Neural-network predictions (not calculations).

Task: estimate the ML-DFT-r2SCAN result for Rh1 Si31 Y16 (Fmm2).
Answer: direction-averaged coefficient of linear thermal expansion (CLTE) at 300 K 10.9 ×10⁻⁶ K⁻¹

Task: estimate the ML-r2SCAN, quasi-harmonic to first order result for Li2Ca2Ti4V4O21 (I-4m2).
Answer: average linear CTE at 300 K (r2SCAN) 7.4 ×10⁻⁶ K⁻¹

Task: estimate the ML-r2SCAN, quasi-harmonic to first order result for Fe1 Rh36 Sn23 (R3).
Answer: average linear CTE at 300 K (r2SCAN) 9.3 ×10⁻⁶ K⁻¹

Q: What does ML-DFT-r2SCAN give for C1 W2 (Fm-3m)?
A: The direction-averaged coefficient of linear thermal expansion (CLTE) at 300 K is 5.4 ×10⁻⁶ K⁻¹.

Q: What does ML-r2SCAN, quasi-harmonic to first order give for B1 Hf3 N3 Zr1 (F-43m)?
A: The average linear CTE at 300 K (r2SCAN) is 6.1 ×10⁻⁶ K⁻¹.

Task: estimate the ML-DFT-r2SCAN result for Ti7SiC8 (Fm-3m).
Answer: direction-averaged coefficient of linear thermal expansion (CLTE) at 300 K 6.7 ×10⁻⁶ K⁻¹

Task: estimate the ML-r2SCAN, quasi-harmonic to first order result for Al3 Ga2 La2 (C2/m).
Answer: average linear CTE at 300 K (r2SCAN) 13.0 ×10⁻⁶ K⁻¹

Q: What does ML-r2SCAN, quasi-harmonic to first order give for Bi1 Li3 Te3 (R-3)?
A: The average linear CTE at 300 K (r2SCAN) is 21.9 ×10⁻⁶ K⁻¹.

Task: estimate the ML-r2SCAN, quasi-harmonic to first order result for LuAl7Re9GeB3 (P-62m).
Answer: average linear CTE at 300 K (r2SCAN) 6.4 ×10⁻⁶ K⁻¹

Q: What does ML-DFT-r2SCAN give for Co7 N22 Ti9 Y14 (Imma)?
A: The direction-averaged coefficient of linear thermal expansion (CLTE) at 300 K is 7.2 ×10⁻⁶ K⁻¹.

Q: What does ML-r2SCAN, quasi-harmonic to first order give for Ir2 Mn1 Zr3 (P4/mmm)?
A: The average linear CTE at 300 K (r2SCAN) is 9.3 ×10⁻⁶ K⁻¹.

Task: estimate the ML-r2SCAN+rVV10 result for Al2 Ga3 In1 Sb6 (P-43m).
Answer: direction-averaged coefficient of linear thermal expansion (CLTE) at 300 K 5.7 ×10⁻⁶ K⁻¹

Q: What does ML-r2SCAN, quasi-harmonic to first order give for Au1 In2 Rh1 (Cmcm)?
A: The average linear CTE at 300 K (r2SCAN) is 14.9 ×10⁻⁶ K⁻¹.

Q: What does ML-DFT-r2SCAN give for La2 O4 Zn1 (Pnma)?
A: The direction-averaged coefficient of linear thermal expansion (CLTE) at 300 K is 6.3 ×10⁻⁶ K⁻¹.

Q: What does ML-r2SCAN, quasi-harmonic to first order give for Fe1 Na1 O12 Sb4 (P2$_1$)?
A: The average linear CTE at 300 K (r2SCAN) is 5.5 ×10⁻⁶ K⁻¹.

Task: estimate the ML-r2SCAN, quasi-harmonic to first order result for Fe1 Hf6 O14 Sn1 (P2$_1$/m).
Answer: average linear CTE at 300 K (r2SCAN) 6.9 ×10⁻⁶ K⁻¹